Estimates, from a fitted model

Figure 3. Structure of Zr3NaK3O8, whose ML-estimated band gap is 5.6 eV.
Figure 3. Structure of TmCsO2, whose ML-estimated linear thermal expansion coefficient is 7.6 10⁻⁶/K.